Estimated by a model fitted to DFT

As on In's site next to Zr on In's site in bixbyite In2O3 (Ia-3) was studied in ML-estimated HSE06, where its binding energy in the neutral charge state equals 0.26 eV.
A La_B substitution beside Be substituting for B in bulk hexagonal BN was studied in ML-HSE06, where its binding energy of the complex formed via Be_B(0) + La_B(+1) → Be_B–La_B(+1) equals 2.12 eV.
Within ML-HSE06, a nearest-neighbor pair of an extra, interstitial nickel atom and a Sn_Mo substitution in bulk 2H-MoS2 is found to have an energy lowering upon pairing, Sn_Mo(-2) + Ni_i(+1) → Sn_Mo–Ni_i(-1) of 1.15 eV.
Within surrogate HSE06, selenium replacing a silicon atom next to an extra, interstitial hydrogen atom in silicon is found to have an association energy for Se_Si(0) + H_i(+1) → Se_Si–H_i(+1) of 1.77 eV.
An extra, interstitial Co atom paired with an O_i interstitial in cassiterite (SnO2) was studied in ML-HSE06, where its binding energy (positive if they attract) (between neutral defects) equals 2 eV.
Within ML-HSE06, a complex of zirconium on the gallium site and zirconium replacing a gallium atom in beta-Ga2O3 is found to have a binding energy (positive if they attract) (Fermi level at the conduction band's bottom) of -0.31 eV.
Cl on O's site next to N on O's site in C-type Sc2O3 was studied in ML-estimated HSE06, where its binding energy (positive if they attract) (Cl_O(+1) + N_O(+2) → Cl_O–N_O(+3)) equals 0.03 eV.
Within ML-HSE06, Cu occupying one Ge site and the F_O substitutional defect side by side in tetragonal GeO2 is found to have a binding energy of the complex formed via Cu_Ge(0) + F_O(+1) → Cu_Ge–F_O(+1) of 0.77 eV.
Within surrogate HSE06, a vacancy on the O site beside a Ni_Hf substitution in monoclinic HfO2 is found to have a binding energy in the neutral charge state of 6.39 eV.
Within ML-HSE06, substitutional N on the Si site next to interstitial H in 4H-SiC is found to have a stabilization energy of the pair in N_Si(+1) + H_i(-1) → N_Si–H_i(0) of 2.37 eV.
Within ML-predicted HSE06, Ba on Si's site next to interstitial Na in α-quartz SiO2 (P3221) is found to have a binding energy when E_F lies at mid-gap of 2.71 eV.
A nearest-neighbor pair of a Zr_Zn substitution and Al on the Zn site in InGaZnO4 (P2/m) (an ordered alloy) was studied in ML-HSE06, where its binding energy with pair and constituents neutral equals -0.53 eV.
Within ML-HSE06, the 1NN complex of a single Li interstitial with In substituting for Zn in wurtzite ZnO (P63mc) is found to have a binding energy, neutral complex from neutral partners of -0.49 eV.
Within surrogate HSE06, the first-neighbour pair formed by the Ca_La substitutional defect and a single In atom replacing Al in rhombohedral perovskite LaAlO3 is found to have a binding energy (positive if they attract) (Ca_La(-1) + In_Al(0) → Ca_La–In_Al(-1)) of 0.05 eV.
A nearest-neighbor pair of an extra, interstitial Cr atom and O on the As site in ZB GaAs was studied in estimated HSE06, where its complex binding energy with E_F at the valence band's top equals -0.01 eV.
Within ML-HSE06, substitutional Ag on the Ti site and K on the Ti sublattice side by side in anatase TiO2 (I41/amd) is found to have a binding energy (positive if they attract) (between neutral defects) of 1.06 eV.